Estimated by a model fitted to DFT

rhombohedral LiTaO3, interstitial Co diffusion, q = 0
functional: ML-estimated HSE
migration barrier: 0.78 eV

GaSb, interstitial Si diffusion, q = 0
functional: estimated r²SCAN
migration barrier: 0.52 eV

rutile SnO2, diffusion of O-site S via O vacancies, q = 0
functional: ML-estimated r²SCAN
migration barrier: 2.99 eV

AlN, interstitial Hf diffusion, q = +2
functional: surrogate r²SCAN
migration barrier: 1.97 eV

Al2O3 (space group C2/m), Co migration by the interstitial mechanism, θ-phase, charge +1
functional: surrogate HSE
migration barrier: 0.24 eV

β-Si3N4, interstitial As diffusion, q = 0
functional: ML-r²SCAN
migration barrier: 0.26 eV

C (space group Fd-3m), Y migration by the interstitial mechanism, diamond-cubic, charge +1
functional: ML-predicted HSE
migration barrier: 3.29 eV

AlAs, diffusion of As-site P via As vacancies, q = +1
functional: ML-predicted r²SCAN
migration barrier: 2.52 eV

β-Ga2O3, diffusion of Ga-site Nb via Ga vacancies, q = -1
functional: ML-predicted r²SCAN
migration barrier: 2.65 eV

fluorite-type CaF2, diffusion of Ca-site Hf via Ca vacancies, q = 0
functional: estimated r²SCAN
migration barrier: 2.86 eV

monoclinic ZrO2, interstitial Si diffusion, q = +2
functional: ML-predicted r²SCAN
migration barrier: 2.6 eV

Ag, diffusion of Ag-site Sn via Ag vacancies
functional: ML-r²SCAN
migration barrier: 0.61 eV

4H-SiC, interstitial He diffusion, q = +2
functional: ML-predicted r²SCAN
migration barrier: 2.16 eV

ordered zinc-blende In0.5Ga0.5As, interstitial Fe diffusion, q = 0
functional: estimated r²SCAN
migration barrier: 0.35 eV

zircon-type HfSiO4, diffusion of O-site N via O vacancies, q = 0
functional: ML-r²SCAN
migration barrier: 3.27 eV

monoclinic HfO2, interstitial Si diffusion, q = +2
functional: ML-predicted r²SCAN
migration barrier: 2.59 eV